{"formula": "CdS", "sg": "F4̄3m", "case": "cadmium vacancy (VCd), in the growth that favours it most", "xc": "ML-r2SCAN with HSE06 band edges", "remark": "further charges may be stable", "formation energy with Fermi level in mid gap [eV]": 2.2}
{"formula": "Fe₇In₂₄CrN₃₂", "sg": "Cm", "xc": "ML-r²SCAN", "estimated band gap [eV]": 0.1}
{"formula": "melt-quenched amorphous Ta–Ni–Zr–P (37 at.% Ta, 30 at.% Ni, 16 at.% Zr and 17 at.% P)", "xc": "ML-r²SCAN", "remark": "a learned potential made the glass", "formation energy [eV/atom]": -0.4}
{"formula": "Sr₃In₃Si₃Pd₄Pt₂", "sg": "P6̄m2", "xc": "ML-r²SCAN", "shear modulus [GPa]": 30}
{"formula": "ordered Ba₀.₅Sr₀.₅In₂", "sg": "Imm2", "xc": "ML-r²SCAN", "shear modulus [GPa]": 25}
{"formula": "ZnSnAsP(010) surface", "sg": "Cc", "xc": "ML-r²SCAN", "ionization potential [eV]": 5.2}
{"formula": "La5Ir2Hg2", "sg": "Cmce", "xc": "ML-r²SCAN", "plasma frequency [eV]": 2.1}
{"formula": "Mn", "sg": "Pm3̄n", "case": "dilute limit of W doping", "xc": "ML-r²SCAN", "heat of solution from its element [eV]": 0.6}